a-Zr0.77Al0.17Mg0.06O1.86 by ML-r²SCAN+rVV10 (remark: a learned potential made the glass) -> gravimetric density 5.1 g/cc
amorphous Ge4Se48Te48 by ML-r²SCAN+rVV10 (remark: a learned potential made the glass) -> gravimetric density 5.1 g/cc
amorphous zirconium hafnium oxynitride (Hf/(Zr+Hf) = 0.27, N/(N+O) = 0.66) by ML-r²SCAN+rVV10 (remark: a learned potential made the glass) -> gravimetric density 6.8 g/cc
a-W0.67Bi0.24Ti0.09O2.55 by ML-r²SCAN+rVV10 (remark: a learned potential made the glass) -> gravimetric density 6.2 g/cc
a-Si0.6Ca0.24B0.16O1.68 by ML-r²SCAN+rVV10 (remark: a learned potential made the glass) -> gravimetric density 2.5 g/cc
amorphous Si79Sr21 oxynitride with 41% N by ML-r²SCAN+rVV10 (remark: a learned potential made the glass) -> gravimetric density 3.1 g/cc
a-Fe0.47Co0.11Si0.1Sb0.32 by ML-r²SCAN (remark: a learned potential made the glass) -> gravimetric density 7.3 g/cc
a-Ti0.09Sb0.51Te0.4 by ML-r²SCAN+rVV10 (remark: a learned potential made the glass) -> gravimetric density 5.8 g/cc